# Learned estimates of DFT results

* Co2FeMn3 (space group P1): ML-r2SCAN formation energy -0.02 eV/atom
* Ga in hcp Co at 600 K: ML-r2SCAN free energy of segregation to grain boundaries -0.17 eV
* In13S13Se15TlW7 (space group C2/m): ML-r²SCAN+rVV10 mean electron effective mass 0.99 m_e
* C14H14N4 (space group P2/m), neutral N vacancy, N-rich: ML-r²SCAN+rVV10 formation energy 1.22 eV
* BaTi2O5 (space group Pnma): ML-r²SCANh static dielectric constant 18.4
* 75.8MgO·9.9Al2O3·14.3SiO2 glass: an ML model of a learned potential density 2.86 g/cm³
* AuRbTe (space group Pmma), (001) slab, from the bulk band edges: ML-r²SCAN+rVV10 ionization energy 3.84 eV
* 66.7MgO·33.3P2O5 glass: ML-r2SCAN (remark: a learned potential made the glass) static dielectric constant 6.43